Machine-learning estimates, not calculations

ML-r²SCAN+rVV10 run on orthorhombic Li2PdO2 (001) covered by cubic Na2Se (111) finished: ideal work of separation (W_sep) = 0.41 J/m^2
ML-r²SCAN+rVV10 run on orthorhombic CaSO4 (010) covered by rhombohedral AlF3 (01-12) finished: ideal work of separation (W_sep) = 0.99 J/m^2